Machine-learning estimates, not calculations

4H-SiC (P63mc), Hf on Si's site next to interstitial F
functional: ML-estimated HSE06
pair binding energy for neutral pair from neutral constituents (positive = bound): 0.74 eV

cubic diamond (C), Si–K complex (Si_C–K_i)
functional: ML-predicted HSE06
pair binding energy for (Si_C-K_i)′ from Si_C^× + K_i^• + 2 e⁻ (positive = bound): -0.11 eV

zircon-type ZrSiO4, N–Sr complex (N_O–Sr_Si)
functional: ML-HSE06
pair binding energy for (N_O-Sr_Si)^• from N_O^• + Sr_Si^× (positive = bound): 2.93 eV

bixbyite In2O3, Si–In complex (Si_In–In_i)
functional: surrogate HSE06
pair binding energy for (Si_In-In_i)^•••• from Si_In^• + In_i^••• (positive = bound): 0.07 eV

anatase TiO2 (I41/amd), interstitial C next to interstitial H
functional: ML-estimated HSE06
pair binding energy for neutral pair from neutral constituents (positive = bound): 0.73 eV

alpha-Al2O3 (No. 167), S–O complex (S_O–O_i)
functional: ML-estimated HSE06
pair binding energy for (S_O-O_i)^× from S_O^× + O_i^× (positive = bound): 0.92 eV

α-GaN, Se–Li complex (Se_N–Li_i)
functional: surrogate HSE06
pair binding energy for EF at the VBM (positive = bound): -0.35 eV

A-type La2O3, Al–Ni complex (Al_La–Ni_La)
functional: ML-estimated HSE06
pair binding energy for neutral pair from neutral constituents (positive = bound): 0.24 eV

tetragonal SrTiO3, Ga–Hf complex (Ga_Ti–Hf_Ti)
functional: ML-estimated HSE06
pair binding energy for (Ga_Ti-Hf_Ti)^• from Ga_Ti^• + Hf_Ti^× (positive = bound): 0.04 eV

cassiterite (SnO2), Al–La complex (Al_Sn–La_Sn)
functional: surrogate HSE06
pair binding energy for (Al_Sn-La_Sn)^× from Al_Sn^× + La_Sn^× (positive = bound): 1.14 eV

alpha-Ge, vacancy–K complex (V_Ge–K_i)
functional: ML-predicted HSE06
pair binding energy for (V_Ge-K_i)′′ from V_Ge′′′ + K_i^• (positive = bound): 1.39 eV

baddeleyite (ZrO2), Mn–Ni complex (Mn_i–Ni_i)
functional: surrogate HSE06
pair binding energy for (Mn_i-Ni_i)^• from Mn_i^• + Ni_i^× (positive = bound): 0.52 eV

HfO2 (Pca21), Ba on Hf's site next to a vacancy of O
functional: ML-estimated HSE06
pair binding energy for Fermi level at the host's own trapped hole's level (positive = bound): 1.13 eV

wurtzite AlN (No. 186), Be–Mo complex (Be_Al–Mo_Al)
functional: estimated HSE06
pair binding energy for (Be_Al-Mo_Al)^• from Be_Al′ + Mo_Al^•• (positive = bound): 1.17 eV

CuAu-I ordered InGaAs2 (No. 115), N–Zn complex (N_As–Zn_Ga), chemically ordered alloy
functional: ML-predicted HSE06
pair binding energy for (N_As-Zn_Ga)′ from N_As^× + Zn_Ga′ (positive = bound): 0.21 eV

cubic AlAs, Nb–N complex (Nb_Al–N_i)
functional: surrogate HSE06
pair binding energy for (Nb_Al-N_i)^• from Nb_Al^• + N_i^× (positive = bound): 1.26 eV

HfSiO4 (I41/amd), B on Si's site next to interstitial Fe
functional: estimated HSE06
pair binding energy for (B_Si-Fe_i)^••• from B_Si^× + Fe_i^••• (positive = bound): 2.33 eV

ZB InP, Sn–Ni complex (Sn_In–Ni_i)
functional: ML-HSE06
pair binding energy for EF at the VBM (positive = bound): -0.64 eV

Si2N2O (Cmc21), S on N's site next to interstitial Cr
functional: estimated HSE06
pair binding energy for (S_N-Cr_i)^• from S_N^• + Cr_i^× (positive = bound): 0.43 eV

C-type Y2O3, Cl–Ge complex (Cl_O–Ge_Y)
functional: ML-HSE06
pair binding energy for (Cl_O-Ge_Y)^•• from Cl_O^• + Ge_Y^• (positive = bound): 0.83 eV

rhombohedral perovskite LaAlO3, S–H complex (S_O–H_i)
functional: ML-predicted HSE06
pair binding energy for neutral pair from neutral constituents (positive = bound): 0.37 eV

HfZrO4 (No. 7), Y–Zn complex (Y_Zr–Zn_Zr), chemically ordered alloy
functional: ML-predicted HSE06
pair binding energy for EF at the CBM (positive = bound): -0.35 eV

beta-Ga2O3 (C2/m), Si on Ga's site next to interstitial Be
functional: estimated HSE06
pair binding energy for neutral pair from neutral constituents (positive = bound): 0.06 eV

wurtzite BeO (No. 186), Se–Li complex (Se_O–Li_i)
functional: ML-estimated HSE06
pair binding energy for (Se_O-Li_i)′ from Se_O^× + Li_i′ (positive = bound): 1.36 eV

alpha-quartz SiO2, Nb–F complex (Nb_Si–F_i)
functional: ML-HSE06
pair binding energy for (Nb_Si-F_i)^• from Nb_Si^• + F_i^× (positive = bound): 0.61 eV

InGaZnO4 (P2/m), Be on In's site next to K on Ga's site, an ordered alloy
functional: surrogate HSE06
pair binding energy for (Be_In-K_Ga)′ from Be_In′ + K_Ga^× (positive = bound): 1.27 eV

zinc-blende SiGe, S–F complex (S_Ge–F_i), chemically ordered alloy
functional: ML-HSE06
pair binding energy for EF at the VBM (positive = bound): 0.49 eV

wurtzite ZnO (P63mc), Ge on Zn's site next to P on O's site
functional: ML-HSE06
pair binding energy for (Ge_Zn-P_O)^•• from Ge_Zn^•• + P_O^× (positive = bound): 0.7 eV

ceria (CeO2) (No. 225), Si–Y complex (Si_Ce–Y_Ce)
functional: estimated HSE06
pair binding energy for neutral pair from neutral constituents (positive = bound): 0.59 eV

alpha-SnO, Mo–Cu complex (Mo_Sn–Cu_i)
functional: ML-predicted HSE06
pair binding energy for (Mo_Sn-Cu_i)^•• from Mo_Sn^• + Cu_i^• (positive = bound): -0.09 eV

MgO (Fm-3m), C on O's site next to Cl on O's site
functional: ML-predicted HSE06
pair binding energy for (C_O-Cl_O)^•••• from C_O^••• + Cl_O^• (positive = bound): -0.63 eV

beta-Si3N4, C–Zr complex (C_N–Zr_Si)
functional: ML-predicted HSE06
pair binding energy for (C_N-Zr_Si)′ from C_N′ + Zr_Si^× (positive = bound): -0.25 eV